Estimated by a model fitted to DFT

According to surrogate r2SCAN+rVV10, TbPO₄(110) on a LaBO₃(011) substrate has an ideal work of separation (W_sep) of 0.92 J/m^2.
According to surrogate r2SCAN+rVV10, Bi₂SiO₅(110) on a SnTe(110) substrate has an ideal work of separation (W_sep) of 0.58 J/m^2.
At the surrogate r2SCAN+rVV10 level, Ag(111) on a LuPd(111) substrate shows an ideal work of separation (W_sep) of 2.3 J/m^2.
At the surrogate r2SCAN+rVV10 level, TiN(100) on a Cu₃Ge(001) substrate shows an ideal work of separation (W_sep) of 1.56 J/m^2.
At the surrogate r2SCAN+rVV10 level, IrSi(010) on a ThIr₅(101̄0) substrate shows an ideal work of separation (W_sep) of 3.85 J/m^2.
According to surrogate r2SCAN+rVV10, Pnnm NiSb2(101) on F-43m InSb(100) (remark: this method failed a lab check: work of separation) has an ideal work of separation (W_sep) of 0.98 J/m^2.
At the surrogate r2SCAN+rVV10 level, Ba₂ZnO₃(001) on a ZnAl₂O₄(100) substrate shows an ideal work of separation (W_sep) of 2.27 J/m^2.
According to surrogate r2SCAN+rVV10, NbGe₂(101̄1) on an YbPd(110) substrate has an ideal work of separation (W_sep) of 2.61 J/m^2.